Approximate values: calculated results with some random noise added.

With exchange and correlation described by approximate r²SCAN, the minimum energy found with respect to the nearest pair for charge +3 and defect–defect distance 5.23 Å for a complex of a hafnium atom occupying an yttrium lattice site and an oxygen vacancy defect in cubic Y2O3 is about 0.22 eV.
For As on Si's site next to As on Si's site in 4H-SiC (P63mc), approximate r²SCAN gives the minimum energy found with respect to the nearest pair for charge +2 and defect–defect distance 4.36 Å as about -0.3 eV.
The approximate r²SCAN result for the minimum energy found with respect to the nearest pair for charge +1 and defect–defect distance 4.31 Å of a complex of a gallium atom occupying an aluminum lattice site and a hafnium atom occupying an aluminum lattice site in theta-Al2O3 (C2/m) is 0.01 eV.
What does approximate r²SCAN give for the minimum energy found with respect to the nearest pair for charge 0 and defect–defect distance 4.34 Å of N on O's site next to Zr on In's site in bixbyite In2O3 (Ia-3)? 0.16 eV.
